Estimated by a model fitted to DFT

Task: estimate the surrogate r2SCAN+rVV10 result for La(0001) (P6_3/mmc) on a Ti2Se(010) (Pnnm) substrate.
Answer: work of separation 2.17 J/m²

Task: estimate the surrogate r2SCAN+rVV10 result for LaRh(001) (Cmcm) on a Sb2Se3(100) (Pnma) substrate (remark: this method failed a lab check: work of separation).
Answer: work of separation 1.87 J/m²

Task: estimate the surrogate r2SCAN+rVV10 result for Ti2AlN(0001) (P6_3/mmc) on a TbHg(111) (Pm-3m) substrate.
Answer: work of separation 3.16 J/m²

Q: What does surrogate r2SCAN+rVV10 give for TiIr3(111) (Pm-3m) on a HfW2(111) (Fd-3m) substrate?
A: The work of separation is 6 J/m².